Rough figures, taken from calculations and perturbed at random.

At the approximate r2SCAN+rVV10 with HSE06 band edges level, the conduction band offset of the top layer with respect to the bottom layer for GeI2 on HfSe3 is about 1.05 eV.
With the approximate r²SCAN functional, the 3D migration barrier for interstitial tantalum diffusion in bixbyite yttrium oxide (#206, q = +5) (remark: r2SCAN's barrier changed by -0.42 eV from the smaller supercell to the larger, so it may not be converged in the cell's size; In r2SCAN a form with the displaced host atom further from the guest, or the host further rearranged, lies up to 0.8 eV below the lowest compact form) works out to 2.11 eV.
If approximate HSE is used for S on O's site next to interstitial H in monoclinic HfO2 (P21/c) (remark: a level of S_O–H_i may be missing), the resulting metastable trap depth Ec − Et (0/1+) is 0.3 eV.
As for Ga for Si in the film (site 4, with 6 Ti and 2 Si as neighbours) at a contact of amorphous Ti0.50Si0.50 on Si, sample 15, the change in electron barrier height (ΔΦB,n) with approximate HSE06 with spin–orbit coupling comes out at -0.1 eV.
Approximate r²SCAN upper bound on the 3D migration barrier for Y migration by the vacancy mechanism in AlN (P63mc, wurtzite, on Al's site, paired with a vacancy of Al, charge -3): 2.56 eV.
